FeTi₂ZrF₁₅ in P222, #16, at 300 K | ML-r²SCAN+U | lattice thermal conductivity κ_pure of isotopically pure material 1.40 W/(m K)
Sr₈N₄Se in R3m, #160, at 300 K | ML-r2SCAN | lattice thermal conductivity κ_pure of isotopically pure material 1.54 W/(m K)
Y2Se2S in Immm, at 300 K | ML-r2SCAN | lattice thermal conductivity κ_pure of isotopically pure material 7.4 W/(m K)
Bi₂AgFr₅ in R3̄m, #166, temperature: 300 | ML-r²SCAN+rVV10 | isotropic average of the lattice thermal conductivity tensor at 300 K without isotopic disorder (phonon Boltzmann equation, r2SCAN meta-GGA) 0.309 W/(m K)
Rb₂GeI₆O₁₈ in R3̄, #148, at 300 K | ML-r2SCAN | lattice thermal conductivity κ_pure of isotopically pure material 1.50 W/(m K)
lanthanum disilicate (La₂Si₂O₇) in C2/m, #12 | ML-r2SCAN | isotropic average of the lattice thermal conductivity tensor at 300 K without isotopic disorder (phonon Boltzmann equation, r2SCAN meta-GGA) 4.2 W/(m K)
sodium aluminate (NaAlO₂) in R3̄m, #166 | ML-r2SCAN | isotropic average of the lattice thermal conductivity tensor at 300 K without isotopic disorder (phonon Boltzmann equation, r2SCAN meta-GGA) 24.5 W/(m K)
Re₂VSe₃S in P1, #1 | ML-r²SCAN+rVV10 | isotropic average of the lattice thermal conductivity tensor at 300 K without isotopic disorder (phonon Boltzmann equation, r2SCAN meta-GGA) 10.9 W/(m K)